{"compound": "monoclinic C3Os3Re6Si12Y10(10-1) surface", "space_group": "Cm", "method": "ML-r2SCAN", "tensile surface stress averaged over directions [N/m]": 1.40}
{"compound": "triclinic F16Mo3O9Sb2Zn5(101) surface", "space_group": "P-1", "method": "ML-r2SCAN", "tensile surface stress averaged over directions [N/m]": 0.01}
{"compound": "tetragonal Bi2Ra2SSc2(111) surface", "space_group": "I4/mmm", "method": "ML-r2SCAN+rVV10", "tensile surface stress averaged over directions [N/m]": 0.41}
{"compound": "orthorhombic BaMg2Se3(100) surface", "space_group": "Immm", "method": "ML-r2SCAN", "tensile surface stress averaged over directions [N/m]": 0.60}